Estimates, from a fitted model

# ML-estimated band gap [eV]; ML-estimated atomic volume [Å³/atom]
HoV2BiO8, 2.6 13.7
(NF4)2CeCl6 (space group Fm-3m), 3.2 20
Zn0.89Y0.11O, 3.3 12.5
Hg2CdTe3, 0.24 34
Al0.24Co1.76O3, 1.4 9.0
RbGdCdSe3, 2.7 30
Ca2H3O, 3.7 11.9
SmCl0.95Br0.05O (space group #129), 4.8 17.9
Cr4Pd(SeO3)4, 2.2 13.4
Ba2RhSbO5, 1.6 16.3
Eu2AsO2, 1.0 19.7
Zn2AsNa0.08H0.92O5, 4.2 11.7
Sr3Se8, 1.6 27
Ag8GeS5.94O0.06 (space group #33), 1.2 20
Cd0.7Zn0.3GeP2, 1.9 22
Ca2TiGe2O8 (space group P4bm), 4.2 13.0
BaNa1.6K0.4CuV2O8, 2.0 13.8
Ti2SeN2, 1.0 13.0
LiAgBi2S4, 0.9 23
CsScSe1.6Ge0.4O6, 4.9 16.7
O10V2Zn5, 2.9 12.1
Hf0.03Ti0.97CoSb, 1.0 16.9
Ge0.94Sn0.06S, 1.5 21
Ag3SI0.26Br0.74, 1.1 22